Estimated by a model fitted to DFT

| Crystal | Method | Remark | Work of separation [J/m²] |
|---|---|---|---|
| I4/mmm VNi3(101) on R3c Ag3AsSe3(11-20) | surrogate r²SCAN+rVV10 | this method failed a lab check: work of separation | 2.67 |
| K3AuO(110) [Pm-3m] with a MgSc2S4(110) [Fd-3m] overlayer | surrogate r²SCAN+rVV10 | - | 1.32 |
| Ta3Al2C(100) [P4132] with a TiSi2(010) [Cmcm] overlayer | surrogate r²SCAN+rVV10 | - | 3.96 |
| TmIn3(110) [Pm-3m] with a TiSb2(101) [I4/mcm] overlayer | surrogate r²SCAN+rVV10 | - | 1.74 |
| Ir2P(110) [Fm-3m] with a Ta3AlC2(0001) [P63/mmc] overlayer | surrogate r²SCAN+rVV10 | - | 5.45 |
| P3121 Te(10-10) on I-42d CuGaTe2(110) | surrogate r²SCAN+rVV10 | - | 0.41 |
| Pnma PdGe(101) on Fd-3m HfMo2(111) | surrogate r²SCAN+rVV10 | - | 4.01 |
| TiAl3(101) [I4/mmm] with a Pd2Ge(10-10) [P-62m] overlayer | surrogate r²SCAN+rVV10 | - | 3.47 |
| TiO2(101) [I41/amd] with a ZrGe(010) [Pnma] overlayer | surrogate r²SCAN+rVV10 | this method failed a lab check: work of separation | 1.6 |
| BaSb2O6(10-12) [P-31m] with a NiB(010) [Cmcm] overlayer | surrogate r²SCAN+rVV10 | this method failed a lab check: work of separation | 1.17 |
| Li2O(111) [Fm-3m] with an InF3(01-12) [R-3c] overlayer | surrogate r²SCAN+rVV10 | - | 0.49 |
| Ca4Bi2O(001) [I4/mmm] with a Nb3Sn(100) [Pm-3n] overlayer | surrogate r²SCAN+rVV10 | this method failed a lab check: work of separation | 1.26 |
| Cd(10-10) [P63/mmc] with a Ni2Ge(100) [Pnma] overlayer | surrogate r²SCAN+rVV10 | - | 1.98 |
| CaSnO3(001) [Pnma] with a V5Si3(100) [I4/mcm] overlayer | surrogate r²SCAN+rVV10 | this method failed a lab check: work of separation | 3.34 |
| I4/m Zr5Te4(110) on P-3m1 Er2O2Se(0001) | surrogate r²SCAN+rVV10 | this method failed a lab check: work of separation | 1.01 |
| Si3N4(10-10) [P63/m] with a KMgF3(110) [Pm-3m] overlayer | surrogate r²SCAN+rVV10 | - | 1.08 |
| KCl(100) [Fm-3m] with a Mg3Sb2(10-11) [P-3m1] overlayer | surrogate r²SCAN+rVV10 | - | 0.4 |
| WC(11-20) [P-6m2] with a Ni3Ge(111) [Pm-3m] overlayer | surrogate r²SCAN+rVV10 | - | 4.19 |
| Pm-3m CoGa(111) on P63/mmc NiAs(10-10) | surrogate r²SCAN+rVV10 | - | 2.91 |
| I4/mcm Mo5Ge3(100) on I4/mmm WSi2(001) | surrogate r²SCAN+rVV10 | - | 2.71 |
| RbO(011) [Immm] with a TiTe2(0001) [P-3m1] overlayer | surrogate r²SCAN+rVV10 | this method failed a lab check: work of separation | 0.37 |
| Ibam SiSe2(010) on Fm-3m KF(100) | surrogate r²SCAN+rVV10 | - | 0.15 |
| InSe(0001) [R3m] with a Rh(111) [Fm-3m] overlayer | surrogate r²SCAN+rVV10 | this method failed a lab check: work of separation | 1.19 |
| CdTe(111)B [F-43m] with a NbSe2(0001) [P63/mmc] overlayer | surrogate r²SCAN+rVV10 | this method failed a lab check: work of separation | 0.35 |
| Sc2O2S(0001) [P63/mmc] with a W(111) [Im-3m] overlayer | surrogate r²SCAN+rVV10 | this method failed a lab check: work of separation | 1.47 |
| FePt(001) [P4/mmm] with an YZn(100) [Pm-3m] overlayer | surrogate r²SCAN+rVV10 | - | 3.79 |
| ZrTe2(0001) [P-3m1] with a NiSi2(111) [Fm-3m] overlayer | surrogate r²SCAN+rVV10 | - | 0.64 |
| MgB4(100) [Pnma] with a Nb(110) [Im-3m] overlayer | surrogate r²SCAN+rVV10 | this method failed a lab check: work of separation | 3.17 |
| SrBiO3(10-1) [P21/c] with a VIr3(110) [Pm-3m] overlayer | surrogate r²SCAN+rVV10 | this method failed a lab check: work of separation | 3.39 |
| TiAlN2(110) [P4/mmm] [rock salt (100)] with a NdMg2(100) [Fd-3m] overlayer | surrogate r²SCAN+rVV10 | - | 1.6 |
| P2/c ScTaO4(110) on Fm-3m GeTe(110) | surrogate r²SCAN+rVV10 | - | 0.43 |
| RhSi(110) [P213] with a Mo2C(010) [Pbcn] overlayer | surrogate r²SCAN+rVV10 | - | 3.78 |